Estimates, from a fitted model

ML-estimated thermal conductivity [W/(m K)]
Ca₂NbFeO₆, 3.12
Pt₀.₈₃W₀.₁₇C, 21.3
PdSe₁.₁₇Te₀.₈₃, 13.9
AlTe, 7.9
KAgS, 1.07
Na₀.₂K₀.₈InW₂O₈ (No. 14), 2.41
GdCuMoO, 10.1
ZnGeSb₂, 7.4
Li₃EuSb₂, 2.50
LuPtSn, 18.8
KYb0.02Gd0.98W2O8, 3.13
SrH₂O₂, 8.1
InP₀.₂₅Sb₀.₇₅, 4.69
Al4CdS7, 1.86
Mg₀.₅Cd₀.₅O, 7.9
Hg0.87Cd0.13Te, 0.86
Sr₆O₅S, 4.62
SrZn₀.₀₂Ga₂Ge₀.₉₈S₆, 0.99
LiAlS2, 10.4
AuSb₄Te₆, 0.67
Zr₀.₉Ti₀.₁RhSb, 7.9
FeTa2Te, 7.3
K₁₁Sr₃Hg₂As₇, 0.72
RbSb₂VO₈, 2.47
Co₃H₈C₂Se₂O₁₀, 1.83
La2Yb2Lu2Si6O21, 3.60
MgP₃.₉₈As₀.₀₂, 4.29
AlSiSe₃, 2.49
Cd₄Zr₃S₁₀, 1.43
Ag2.44Ga0.56, 95
K₆Tl₂Sb₂.₉₆P₀.₀₄, 0.67
Sn₄Pt₃O₁₀, 13.8